Rough figures, taken from calculations and perturbed at random

Si on In's site next to Zn on In's site in zinc-blende InP [F-43m] was studied in approximate HSE06, where its E_bind (isolated defects minus complex) for neutral defects equals 1.77 eV. Within approximate HSE06, a substitutional vanadium impurity at the Si site paired with a substitutional Sc impurity at the Si site in 4H-SiC is found to have an E_bind (isolated defects minus complex) for Sc_Si (q = 0) + vanadium_Si (q = +1) → (Sc_Si-vanadium_Si) (q = +1) of -0.15 eV. Cl on O's site next to N on O's site in monoclinic ZrO2 [P21/c] was studied in approximate HSE06, where its E_bind (isolated defects minus complex) for Cl_O (q = +1) + N_O (q = -1) → (Cl_O-N_O) (q = 0) equals 0.49 eV. A C–C defect pair (CO–CO) in beta-Ga2O3 was studied in approximate HSE06 (remark: the host may rearrange around C_O(+2)), where its E_bind (isolated defects minus complex) for C_O (q = 0) + C_O (q = +2) → (C_O-C_O) (q = +2) equals 3.5 eV. A W–La defect pair (WHf–LaHf) in monoclinic HfO2 was studied in approximate HSE06, where its E_bind (isolated defects minus complex) for La_Hf (q = -1) + W_Hf (q = -1) → (La_Hf-W_Hf) (q = -2) equals -0.17 eV. Within approximate HSE06, a Ti–La defect pair (TiHf–LaZr) in ordered Hf0.5Zr0.5O2 [Pc, No. 7] (long-range-ordered alloy) (remark: the host may rearrange around La_Zr–Ti_Hf(+1)) is found to have an E_bind (isolated defects minus complex) for La_Zr (q = 0) + Ti_Hf (q = +1) → (La_Zr-Ti_Hf) (q = +1) of 0.54 eV. Within approximate HSE06, a Te–S defect pair (TeSi–SSi) in diamond cubic Si [Fd-3m, No. 227] is found to have an E_bind (isolated defects minus complex) for S_Si (q = 0) + Te_Si (q = 0) → (S_Si-Te_Si) (q = 0) of 1.9 eV. A Hf–Ge defect pair (HfAl–GeAl) in alpha-Al2O3 [R-3c, No. 167] was studied in approximate HSE06, where its E_bind (isolated defects minus complex) for neutral defects equals 2.58 eV. A H–vacancy defect pair (H_i–V_Ge) in rutile GeO2 was studied in approximate HSE06 (remark: the host may rearrange around v_Ge–H_i(+1); v_Ge–H_i can rearrange into a lower defect; v_Ge(0) can rearrange into a lower defect; the host may rearrange around v_Ge(0); v_Ge can rearrange into a lower defect), where its E_bind (isolated defects minus complex) for V_Ge (q = 0) + H_i (q = +1) → (V_Ge-H_i) (q = +1) equals 1.87 eV. A C–As defect pair (CSi–AsSi) in zinc blende Si0.5Ge0.5 (long-range-ordered alloy) was studied in approximate HSE06 (remark: C_Si(0) can rearrange into a lower defect), where its E_bind (isolated defects minus complex) for neutral defects equals -0.2 eV. Within approximate HSE06, a C–Mg defect pair (C_i–Mg_C) in cubic diamond (C) (remark: Mg_C–C_i(+2) has rearranged away from the named sites) is found to have an E_bind (isolated defects minus complex) for Mg_C (q = +1) + C_i (q = +1) → (Mg_C-C_i) (q = +2) of 7.54 eV.